Surrogate-model predictions

m-hafnia, complex of W substituting for Hf and Cu in an interstitial position; ML-HSE06; pair binding energy for W_Hf[1-] + Cuᵢ[1-] -> (W_Hf–Cuᵢ)[2-] (> 0 is attractive) 0.69 eV
4H-silicon carbide, complex of Be substituting for Si and In substituting for C; estimated HSE06; pair binding energy for Be_Si[2-] + In_C[0] -> (Be_Si–In_C)[2-] (> 0 is attractive) 1.44 eV